Note: every value here is a machine-learned estimate of the named method's result; none was calculated or measured. Some random noise has been added.

This section concerns Li at an interstitial site at the interface of NiGe on SiGe(001) (remark: an idealized interface), whose segregation energy (minimum dopant energy over interface sites minus its energy within the semiconductor) in ML-predicted r2SCAN is -0.9 eV.
The ML-predicted r2SCAN prediction for the minimum segregation energy (interface minus semiconductor interior, at the most favourable site) of Zn substituting for Ge at the buried interface of NiSi-covered Ge(111) (remark: an idealized interface) is -0.6 eV.
With exchange and correlation described by ML-predicted r2SCAN, the dopant segregation energy for Mg at a site normally held by Ge at the junction of Ta5Si3 (relaxed from COD 1528331) and Ge(001) (remark: an idealized interface) is about -2.63 eV.
For the La/Si(111) heterointerface hosting the W interstitial (remark: an idealized interface), ML-predicted r2SCAN gives the segregation energy (final minus initial energy as the dopant leaves the semiconductor interior for the best interface site) as -1.95 eV.
For reference, the ML-predicted r2SCAN best-site segregation energy for interstitial Fe in the interfacial region of V3Pd (relaxed from COD 1523039)/Si(111) (remark: an idealized interface) is -2.7 eV.
Note that the ML-predicted r2SCAN dopant segregation energy (positive if the dopant prefers the semiconductor interior to every interface site) for interstitial F at the interface of Si(110) with an overlayer of Sr5Ge3 (relaxed from COD 8101451) (remark: an idealized interface) is -4.0 eV.
For a system consisting of an extra Cr atom between lattice sites at the junction of amorphous Zr0.7La0.3O1.85 and Si(001) (remark: an idealized interface; a learned potential made the glass), the ML-predicted r2SCAN dopant segregation energy (best interface site relative to the semiconductor interior, negative if the interface is preferred) is about 0.13 eV.
System: Zn substituting for Si at the buried interface of Gd-covered SiGe(110) (remark: an idealized interface); functional: ML-predicted r2SCAN; minimum segregation energy (interface minus semiconductor interior, at the most favourable site): -1.3 eV.
Our ML-predicted r2SCAN estimate of the solute segregation energy (energy with the dopant at its preferred interface site less that with it in the semiconductor) for an interstitial Zn atom where Ir meets Si(110) (remark: an idealized interface) is about -2.24 eV.
Our ML-predicted r2SCAN estimate of the segregation energy (dopant energy at the best interface site minus that inside the semiconductor) for Te substituting for Si where TiPt8 meets Si(110) (remark: an idealized interface) is -1.5 eV.
For a system consisting of As at a site normally held by Si at the interface between Zr5Ge3 and Si(110) (remark: an idealized interface), the ML-predicted r2SCAN best-site segregation energy (interface minus semiconductor interior) is about -1.2 eV.
ML-predicted r2SCAN puts the segregation energy per dopant atom for Te on the Si sublattice placed at the HfMo2-on-Si(001) interface (remark: an idealized interface) at -2.3 eV.
